film of Os(0001) on Sr-ended SrHfO₃(101) by ML-r²SCAN+rVV10 (remark: this method failed a lab check) => separation work 0.96 J m-2
MgNb3AuC2 (P2221) by ML-r2SCAN => shear modulus G 88 GPa
C₆H₆Cu₂O₆ (C2/m, No. 12) by ML-r²SCAN and r²SCAN+rVV10 => ε_inf 3.35
MgSc2HfS6 (P-31m) by ML-r2SCAN => r2SCAN-calculated ε_inf 6.81
HgGa₄Sb₄Te (R3m, No. 160), substitutional Ge impurity at the Ga site by ML-HSE06 (remark: further charges may be stable) => E(0/+) - E_VBM 0.55 eV
intermetallic BaLaAg₄ (Pmmm, No. 47) by ML-r2SCAN => shear modulus G 13.7 GPa
mercury scandium silver sulfide Hg₃Sc₃AgS₈ (R-3m, No. 166) by ML-r2SCAN => shear modulus G 15.7 GPa
thallium chromium oxide TlCr₅O₈ (C2/m, No. 12) by ML-r2SCAN (remark: without LO-TO splitting) => maximum zone-center phonon frequency (no LO-TO splitting) 702 cm⁻¹